ML estimates for possibly hypothetical materials (not first-principles results).

AsO5Pr2Ta2 in Pmmn, No. 59 was studied in ML-r2SCAN+U, where its DOS at the Fermi level equals 0.166 per eV per atom.